Estimated by a model fitted to DFT

Task: estimate the ML-estimated r2SCAN+rVV10 result for LuMg(110)/TaB2(10-11).
Answer: work of separation 2.96 J/m²

Q: What does ML-estimated r2SCAN+rVV10 give for Ta2Ni(211)/tetragonal YSi2(001)?
A: The work of separation is 4.08 J/m².

Task: estimate the ML-estimated r2SCAN+rVV10 result for MoC(10-10)/As2O5(100) (remark: this method failed a lab check: work of separation).
Answer: work of separation 1.92 J/m²

Task: estimate the ML-estimated r2SCAN+rVV10 result for Al(001)/WSi-terminated W5Si3(110) (remark: this method has passed no lab check, and failed one on pairs that react).
Answer: work of separation 3.68 J/m²

Q: What does ML-estimated r2SCAN+rVV10 give for Fe3C(010)/GeF2(101) (remark: this method failed a lab check: work of separation)?
A: The work of separation is 1.8 J/m².

Task: estimate the ML-estimated r2SCAN+rVV10 result for TaSb2(10-1)/TiIr3(111).
Answer: work of separation 2.47 J/m²

Task: estimate the ML-estimated r2SCAN+rVV10 result for Cr3Si(100)/MgTe(10-10) (remark: this method failed a lab check: work of separation).
Answer: work of separation 1.38 J/m²

Task: estimate the ML-estimated r2SCAN+rVV10 result for SrPd5(10-10)/HoS(100).
Answer: work of separation 2.4 J/m²